Estimates, from a fitted model

# ML-estimated band gap energy [eV]; ML-estimated volume per atom V₀ [Å³]; ML-estimated temperature of fusion [kelvin]; ML-estimated formation enthalpy per atom [eV/at.]; ML-estimated volume modulus [gigapascals]
Cd$_{0.15}$Hg$_{0.85}$S is 1.30, 25, 1000, -0.32, 52
Mo0.52Sn0.48Se2 is 0.78, 23, 1100, -0.48, 41.1
Na$_{0.97}$Rb$_{0.03}$BeP is 1.97, 17.7, 1400, -0.56, 47.7
Cd$_{0.05}$Al$_{0.95}$Sb$_{0.95}$Te$_{0.05}$ is 1.64, 29, 1200, -0.26, 57
SrZnGeTe$_{4}$ is 0.91, 32, 1100, -0.74, 27.6
Sn$_{5}$Te$_{6.65}$Se$_{0.35}$ is 0.32, 31, 780, -0.25, 32.1
FeMoSe$_{4}$ is 0.82, 21, 1100, -0.46, 35.5
GaN$_{0.92}$C$_{0.08}$ is 3.09, 11.5, 2100, -0.65, 197
K$_{0.8}$Li$_{0.2}$InSiO$_{4}$ is 4.75, 13.6, 1600, -2.5, 82
LiGa(GeTe$_{3}$)$_{2}$ is 0.81, 31, 800, -0.38, 24.9
Mo$_{0.3}$W$_{0.7}$O$_{3}$ is 2.63, 13.8, 1400, -2.1, 89
Sr1.5Ca0.5MnGaF7 is 5.10, 14.8, 1000, -3.4, 60
Pr$_{10}$Te$_{2}$S$_{6}$O$_{7}$ is 2.85, 21, 2100, -3.1, 84
SnS$_{1.03}$Se$_{0.97}$ is 1.59, 24, 920, -0.48, 31.6
CsCeMgS$_{3}$ is 2.72, 29, 1600, -2.0, 29.6
Mg0.9Ni0.1SiO3 is 5.91, 10.3, 1800, -3.1, 141